ML estimates for real and hypothetical materials (not first-principles results)

1. orthorhombic cesium hydroxide (CsOH) (Pnma, no. 62), Sr_Cs: ML-r2SCAN with HSE06 band edges (remark: further charges may be stable) (0/1−) charge transition level below the CBM 0.17 eV
2. triclinic ZnPdScF7 (zinc palladium scandium fluoride) (P-1, no. 2), V_F: ML-DFT-HSE06 (remark: further charges may be stable) (0/1−) charge transition level below the CBM 0.61 eV
3. wurtzite-stannite Cu2MgSiS4, Al_Si: ML-r2SCAN with HSE06 band edges (remark: further charges may be stable) (0/1−) charge transition level below the CBM 2.85 eV
4. tetragonal Mg2 P4 Si1 Sn1 (I-4, no. 82), Al_Sn: ML-r2SCAN with HSE06 band edges (remark: further charges may be stable) (0/1−) charge transition level below the CBM 2.18 eV